Values estimated by a neural network for materials that may not exist (not simulated directly)

crystal & space group & case & functional & remark & result \\
\hline
amorphous Hf42Pb30Nb28 oxide & - & - & ML-r2SCAN+rVV10 & a learned potential made the glass & Young's modulus 72 GPa \\
MgSc2S4 (magnesium scandium sulfide) & Pnma & Li_Mg & ML-HSE06 & further charges may be stable & transition level above valence band (0/-1) 0.15 eV \\